Compound	Method	Remark	Result
Si0.875Sn0.125/Si0.6875Ge0.28125Sn0.03125 on Si0.78125Ge0.21875(001)	ML-HSE06 with spin–orbit coupling	this method failed a lab check	valence band step from Si0.6875Ge0.28125Sn0.03125 to Si0.875Sn0.125 0.09 eV
In0.125Al0.875As0.0625Sb0.9375/In0.375Ga0.625As0.9375P0.0625, strained to InP (001)	ML-HSE06 with spin–orbit coupling	this method failed a lab check	valence band step from In0.375Ga0.625As0.9375P0.0625 to In0.125Al0.875As0.0625Sb0.9375 0.45 eV
In0.6875Al0.3125As/In0.375Al0.25Ga0.375As, strained to InP (001)	ML-HSE06 with spin–orbit coupling	this method failed a lab check	valence band step from In0.375Al0.25Ga0.375As to In0.6875Al0.3125As -0.02 eV
In0.3125Ga0.6875As/AlAs0.125P0.875, strained to GaAs (001)	ML-HSE06 with spin–orbit coupling	this method failed a lab check	valence band step from AlAs0.125P0.875 to In0.3125Ga0.6875As 0.98 eV
AlAs0.25P0.75/InSb, strained to InP (001)	ML-HSE06 with spin–orbit coupling	this method failed a lab check	valence band step from InSb to AlAs0.25P0.75 -1.62 eV
InAs0.875P0.125/Zn0.875Cd0.125S0.3125Se0.6875, strained to InP (001)	ML-HSE06 with spin–orbit coupling	this method failed a lab check	valence band step from Zn0.875Cd0.125S0.3125Se0.6875 to InAs0.875P0.125 0.88 eV
ZnSe0.5Te0.5/In0.8125Al0.0625Ga0.125P on GaAs(001)	ML-HSE06 with spin–orbit coupling	this method failed a lab check	valence band step from In0.8125Al0.0625Ga0.125P to ZnSe0.5Te0.5 0.25 eV
In0.3125Ga0.6875As0.0625Sb0.9375/In0.3125Ga0.6875P on GaSb(001)	ML-HSE06 with spin–orbit coupling	this method failed a lab check	valence band step from In0.3125Ga0.6875P to In0.3125Ga0.6875As0.0625Sb0.9375 0.60 eV
Al0.3125Ga0.6875P/AlAs, strained to GaAs (001)	ML-HSE06 with spin–orbit coupling	this method failed a lab check	valence band step from AlAs to Al0.3125Ga0.6875P 0.10 eV
AlAs0.5625Sb0.4375/In0.125Ga0.875As0.75P0.25, strained to InP (001)	ML-HSE06 with spin–orbit coupling	this method failed a lab check	valence band step from In0.125Ga0.875As0.75P0.25 to AlAs0.5625Sb0.4375 -0.18 eV
Hg0.6875Zn0.3125S/AlAs0.4375Sb0.5625 on GaAs(110)	ML-HSE06 with spin–orbit coupling	this method failed a lab check	valence band step from AlAs0.4375Sb0.5625 to Hg0.6875Zn0.3125S -1.09 eV
ZnSe/In0.3125Al0.625Ga0.0625As0.375Sb0.625, strained to ZnSe (001)	ML-HSE06 with spin–orbit coupling	this method failed a lab check	valence band step from In0.3125Al0.625Ga0.0625As0.375Sb0.625 to ZnSe -1.63 eV